A fitted model's guesses for real and hypothetical materials (not first-principles results)

I in Cu at 700 K
functional: ML-r2SCAN meta-GGA
free energy of grain boundary segregation: -1.27 eV

I solute in Pt at 400 K
functional: ML-r2SCAN meta-GGA
free energy of grain boundary segregation: -1.11 eV

In solute in Ti at 850 K
functional: ML-r2SCAN meta-GGA
free energy of grain boundary segregation: -0.23 eV

B in Rh at 650 K
functional: ML-r2SCAN meta-GGA
free energy of grain boundary segregation: -1.17 eV

H solute in Cu at 700 K
functional: ML-r2SCAN meta-GGA
free energy of grain boundary segregation: -0.20 eV

Pd solute in Ru at 500 K
functional: ML-r2SCAN meta-GGA
free energy of grain boundary segregation: -0.39 eV

Na solute in Au at 550 K
functional: ML-r2SCAN meta-GGA
free energy of grain boundary segregation: -0.24 eV

Br in Ni at 550 K
functional: ML-r2SCAN meta-GGA
free energy of grain boundary segregation: -1.27 eV